This document contains no calculations or measurements, only machine-learned estimates of what each named method would give. Some random noise has been added.

Here the pairing energy (neutral pair from neutral constituents, energy cost of separating the pair) for a Cd-on-Ge substitution neighboring a Co-on-Si substitution in zinc-blende SiGe (ordered arrangement of the alloy atoms) is given by surrogate HSE as 0.4 eV.
According to surrogate HSE, the binding energy of the added interstitial for the defect in diamond-cubic Ge made by adding interstitial vanadium to a vacancy whose nearest neighbours include four Be (remark: all defects neutral) equals about 1.99 eV.
Surrogate HSE puts the incremental interstitial binding energy for the complex formed when a single tantalum interstitial joins a monovacancy with two P substituted in its first shell in diamond-cubic Ge (Fd-3m) (remark: all defects neutral) at about 3.5 eV.
The surrogate HSE value of the association energy for neutral pair from neutral constituents (isolated defects minus complex) for W on a lattice site neighboring an interstitial vanadium atom in Ge is 2.53 eV.
The entry for a vacant site bordered by one Bi and one N in substitutional positions in Si records the surrogate HSE total binding energy (fully separated minus clustered, neutral charge states throughout) as 4.18 eV.
The capture energy (drop in energy on adding one neutral interstitial to the neutral cluster) that surrogate HSE assigns to an extra oxygen atom between lattice sites bound to a monovacancy with one Sn substituted in its first shell in diamond-cubic Ge (Fd-3m) is 1.75 eV.
For the binding energy (positive if they attract) (between neutral defects) for O on Si's site next to interstitial Nb in diamond cubic Si (Fd-3m), the surrogate HSE value is about 2.0 eV.
The surrogate HSE full dissociation energy (cost of separating the cluster into a vacancy and individual dopants, all neutral) for a vacant site bordered by two Ge and one Sn in substitutional positions in diamond cubic Si (Fd-3m) is 2.8 eV.
In this work, the cumulative binding energy for a vacancy with two N and two Bi on neighbouring lattice sites in elemental silicon-I (remark: all defects neutral) at the surrogate HSE level is 8.51 eV.
For a pair made of a hydrogen interstitial defect and vanadium at a substitutional site in Si, we find the surrogate HSE binding energy of the complex (positive means attraction) for neutral pair from neutral constituents to be about 1.7 eV.
Here the binding energy (positive if they attract) (between neutral defects) for a defect pair of Cd on a lattice site and F on a lattice site (Cd_Ge–F_Ge) in Ge is given by surrogate HSE as 1.9 eV.
